Estimates for ideal, clean interfaces

ML-estimated r²SCAN+rVV10 gives P21/m PbTi3O7 (001) deposited on F-43m GaN (111)B a separation work of 1.67 J/m2.
ML-estimated r²SCAN+rVV10 predicts that I4/mmm In (001) deposited on R-3m Ti8C5 (01-15) has a separation work of 2.6 J/m2.
ML-estimated r²SCAN+rVV10 predicts that Fm-3m ErAs(100) on Pm-3m LaMg(110) has a separation work of 1.51 J/m2.
ML-estimated r²SCAN+rVV10 gives C2/m Ni3Sn4 (100) deposited on Fm-3m Fe3Al (100) a separation work of 3.88 J/m2.
ML-estimated r²SCAN+rVV10 predicts that Cmcm LaRh(111) on I41md TaAs(101) has a separation work of 2.7 J/m2.
ML-estimated r²SCAN+rVV10 gives Pm-3m ScPt (110) deposited on I4/mcm Mo2B (001) a separation work of 3.66 J/m2.
ML-estimated r²SCAN+rVV10 predicts that P21/m Nb2Se3 (10-1) deposited on P213 RuGe (100) (remark: this method failed a lab check: work of separation) has a separation work of 1.2 J/m2.
ML-estimated r²SCAN+rVV10 predicts that Pm-3m HoRh (110) deposited on P6/mmm VB2 (10-11) has a separation work of 3.3 J/m2.
ML-estimated r²SCAN+rVV10 predicts that Im-3m W (100) deposited on R-3m MgCN2 (01-12) (remark: this method failed a lab check: work of separation) has a separation work of 2.12 J/m2.
ML-estimated r²SCAN+rVV10 gives Na (110) on a MgF2 (101) substrate (remark: this method failed a lab check: a work of adhesion's change between two substrates) an ideal work of separation (W_sep) of 0.41 J/m2.
ML-estimated r²SCAN+rVV10 gives Fm-3m TaN (100) deposited on I-42d AgAlTe2 (110) (remark: this method failed a lab check: work of separation) a separation work of 1.02 J/m2.
ML-estimated r²SCAN+rVV10 gives P6/mmm La10Si8O3(10-10) on Pm-3m NdHg(111) a separation work of 1.76 J/m2.
ML-estimated r²SCAN+rVV10 predicts that C2/m In2Ge2O7 (110) deposited on P42/mnm MgF2 (100) has a separation work of 0.79 J/m2.
ML-estimated r²SCAN+rVV10 predicts that I4/mmm In(001) on R-3m NaScO2(10-14) (remark: this method failed a lab check: work of separation) has a separation work of 0.51 J/m2.
ML-estimated r²SCAN+rVV10 predicts that P4/mbm Nb3Si2 (111) deposited on P4/nmm CuMnAs (001) has a separation work of 3.52 J/m2.
ML-estimated r²SCAN+rVV10 predicts that P42/mnm CrO2 (110) deposited on Fm-3m SnTe (110) (remark: this method failed a lab check: work of separation) has a separation work of 0.98 J/m2.